ML estimates for materials that may not exist (not calculations).

| Crystal | Method | n-type SBH [eV] |
|---|---|---|
| Y2SiO5 (−111)/TiAl (101) interface | ML-r2SCAN+rVV10 with HSE06 band edges | 2.18 |